Estimates, from a fitted model

Columns: ML-estimated Debye temperature Θ_D [kelvins]; ML-estimated highest Raman-active frequency [cm⁻¹]; ML-estimated coefficient of thermal conductivity [W/mK]; ML-estimated formation enthalpy [eV/atom]
SnNi2N: 323, 570, 31.5, -0.13
CeSn6F6: 221, 350, 13.3, -2.06
AlEu4Hg14: 130, 160, 11.8, -0.41
Gd0.95Ho0.05B0.35Pd3: 257, 360, 18.7, -0.80
MgAgAu2: 198, 210, 160, -0.32
Ni3Ge2Pd3: 357, 260, 5.7, -0.38
ZrCoAs: 440, 300, 7.8, -0.93
Pr3GaWO9: 399, 810, 1.69, -3.12
Sr2TeO: 210, 380, 2.88, -2.50
CsLi2FeCo2As3: 262, 390, 3.40, -0.45
Nb0.76Mo0.24: 300, 240, 63, -0.08
Hf3Co5P2: 401, 390, 6.4, -0.78
La2RuTe: 176, 190, 1.62, -0.97
ScRh2Ge2: 339, 330, 16.9, -0.86
Pt3Mg2: 300, 290, 73, -0.69
TbCr2: 262, 270, 4.52, 0.08
Ba2SbReO6: 315, 730, 1.86, -2.34
germanous oxide: 380, 570, 6.4, -1.41
In2RuF6 [Fm-3m, no. 225]: 261, 580, 2.26, -2.26
Rb5La3O2: 108, 220, 5.8, -1.00
Nd2Fe14.6Cr2.4C0.71 [R-3m]: 358, 420, 5.7, -0.03
Pt0.99Ni0.01Bi: 160, 160, 37.6, -0.33
HoAsPd: 265, 200, 2.22, -1.25
Sm2MgO4: 458, 620, 3.02, -3.57